ML-r2SCAN+rVV10 with HSE06 band edges gives the PbF2(111) [Fm-3m]/TcP3(100) [Pnma] heterojunction a conduction offset (film less substrate) of 1.75 eV.

ML-DFT (r2SCAN) predicts that CrNi6V2 (space group C2/m) has a lowest plasma frequency of 1.95 eV.

ML-DFT (r2SCAN) gives Y2Rh3CuGa4 (space group P-4m2) a reflectance (450 nm) of 52.2 %.

ML-DFT (r2SCAN) predicts that Ba2InCr3Se8 (space group R-3m, rhombohedral) has a hole density of states mass of 1.93 m_e.

ML-r2SCAN with HSE06 band edges predicts that substitutional scandium on the zirconium site in Hf3ZrO8 (space group P-1, triclinic) (in the growth limit that most favours this defect) (remark: further charges may be stable) has a formation energy with Fermi level at valence band top (charge -1) of 2.57 eV.

ML-r2SCAN+rVV10 shifted to the HSE06 gap predicts that Ba9EuGe2Te7 (space group P2/m, monoclinic) has a direct absorption at 589 nm of 11.8 per μm.

ML-DFT (r2SCAN) gives Na2Al2Sb2Se9 (space group Pbam, orthorhombic) (temp. 300 K) a lattice thermal diffusivity of 0.378 mm²/s.

ML-DFT (r2SCAN) gives Cu3Sb8SnS16 (space group R3m) a vibrational free energy (200 K) of 4.3 meV/atom.

ML-r2SCAN and HSE06 predicts that ScCu(SeO4)(OH) (space group P213) has a strongest infrared line's intensity of 1489 km/mol.

ML-r2SCAN+rVV10 predicts that Rb2HfTeSe2 (space group Cmcm, orthorhombic) has a hole density of states mass of 1.33 m_e.

ML-DFT (r2SCAN) predicts that Zr3Mg3PtSnZn (space group P-6, hexagonal) has an interband ε2 (5 eV) of 9.4.

ML-r2SCAN+rVV10 gives KAtAuI (space group C2, monoclinic) an elastic constant (C13) of 10 GPa.